| crystal | symmetry | case | method | remark | result |
|---|---|---|---|---|---|
| MgAl2SiN4 | I-42m | Ni on Mg's site, in the growth that favours it most | ML-r2SCAN with HSE06 band edges | further charges may be stable | defect formation energy E^f for a mid-gap Fermi level 1.33 eV |
| Ho3Al3Ag2P4Se4 | Amm2 | - | ML-DFT-HSE06 | 4f levels left out | predicted electronic band gap 1.02 eV |
| amorphous tungsten-silicon (57 at.% W and 43 at.% Si) | - | - | ML-DFT-r2SCAN | a learned potential made the glass | density (d) 13.16 g cm⁻³ |
| a-SiO2/a-HfO2 heterostructure with a ternary oxide interlayer of 75 cation% Y and 25 cation% Sr | - | - | ML-DFT-r2SCAN | a learned potential made the glass; this method failed a lab check; the HfO2 is largely crystalline | ΔVt -0.636 V |
| Tl(0001)–ML GaTe interface | - | - | ML-r2SCAN+rVV10 | - | unrelaxed work of adhesion 0.37 J m-2 |
| wolframite-type indium orthoniobate | - | point defect H_{i} | ML-r2SCAN with HSE06 band edges | further charges may be stable | E(0/+1) - E_VBM 4.18 eV |
| InP/Mg0.5625Zn0.4375Se heterostructure, (110) orientation, at the in-plane lattice constant of In0.5Ga0.5As | - | - | ML-HSE06 with spin–orbit coupling | this method failed a lab check | conduction-band offset (second layer minus the first layer) 0.44 eV |
| Y4CN2 | R-3m | (0001) surface | ML-DFT-r2SCAN | - | γ_surf 0.94 J m-2 |
| NaAlSe2 | Pna21 | - | ML-DFT-r2SCAN | - | predicted electronic band gap 3.40 eV |
| BiGaCl4 (110) surface | P-4 | - | ML-r2SCAN+D4 | - | E_vac − E_VBM 6.74 eV |
| interface between Na(110) and rutile-type SiO2(110) | - | - | ML-r2SCAN+rVV10 | this method failed a lab check | separation work 1.15 J m-2 |
| face-centered cubic Pt(100) deposited on D03 LaMg3(100) | - | - | ML-r2SCAN+rVV10 | this method failed a lab check | ideal work of separation (W_sep) 4.54 J m-2 |
| o-Zr3N4(101) deposited on hexagonal Zn(0001) | - | - | ML-r2SCAN+rVV10 | this method failed a lab check | ideal work of separation (W_sep) 1.48 J m-2 |
| Tl19H19FeN | P21 | - | ML-r2SCAN+rVV10 | - | effective mass of electrons 0.74 m0 |
| InP0.75Sb0.25/Ga0.75Al0.25Sb heterostructure, (001) orientation, at the in-plane lattice constant of GaSb | - | - | ML-HSE06 with spin–orbit coupling | this method failed a lab check | conduction-band offset (second layer minus the first layer) 0.69 eV |
| Os(0001)–ML ZrSe3 interface | - | - | ML-r2SCAN+rVV10 | - | unrelaxed work of adhesion 2.15 J m-2 |
| monoclinic Lu2SiO5(20-1)/cubic BeS(110) interface | - | - | ML-r2SCAN+rVV10 with HSE06 band edges | - | valence-band offset (film minus the substrate) -1.78 eV |
| BiSbSe3 | Pnma | - | ML-DD-RSH-CAM with spin-orbit coupling | - | predicted electronic band gap 1.03 eV |
| Mg4BeZn4Hg7Te16 | I-42m | point defect H_{i}, at the allowed chemical potentials that minimize its formation energy | ML-r2SCAN with HSE06 band edges | further charges may be stable | defect formation energy E^f for a mid-gap Fermi level 1.59 eV |
| alpha-cupric iodate | - | - | ML-r2SCAN+U and HSE06 | - | high-frequency dielectric constant 3.86 |
| rhombohedral BaTiO3(11-20) deposited on polar orthorhombic ZrO2(110) | - | - | ML-r2SCAN+rVV10 | this method failed a lab check | ideal work of separation (W_sep) 2.02 J m-2 |
| V6Mo5Ir | Immm | (101) surface | ML-DFT-r2SCAN | - | γ_surf 3.32 J m-2 |
| ThCo2Sn2 (116) surface | I4/mmm | - | ML-DFT-r2SCAN | - | γ_surf 1.09 J m-2 |
| Nb5Si3 contact on AlN(0001) | - | - | ML-DFT-r2SCAN | - | interfacial energy γ 2.76 J m-2 |
| RhGaGe | R-3m | - | ML-DFT-r2SCAN | - | formation energy -0.38 eV atom⁻¹ |
| LuBiSb | I4/mmm | - | ML-r2SCAN+rVV10 | - | predicted electronic band gap 0.00 eV |
| NbInGe15N14O12 (102) surface | I-42m | - | ML-DFT-r2SCAN | - | E_vac − E_VBM 5.25 eV |
| In0.6875Ga0.3125As/In0.125Ga0.875As0.125Sb0.875 on InP(001) | - | - | ML-HSE06 with spin–orbit coupling | this method failed a lab check | valence-band offset (first layer minus the second layer) -0.75 eV |
| amorphous Te19.6Al10.5Ti4.9O64.9 | - | - | ML-r2SCAN with HSE06's shift | a learned potential made the glass; this method failed a lab check | predicted Eg (Tauc) 3.76 eV |
| Ta3Ga | Pm-3n | (100) surface | ML-DFT-r2SCAN | - | vacuum work function 4.05 eV |
| cubic NaBr(100) with a face-centered cubic Au(111) overlayer | - | - | ML-r2SCAN+rVV10 with HSE06 band edges | this method failed a lab check | ΦBn 2.87 eV |
| Zn0.5625Mg0.4375Se0.9375Te0.0625/In0.8125Al0.1875As0.25P0.75 heterostructure, (001) orientation, at the in-plane lattice constant of Hg0.1875Cd0.8125S | - | - | ML-HSE06 with spin–orbit coupling | this method failed a lab check | valence-band offset (first layer minus the second layer) -0.67 eV |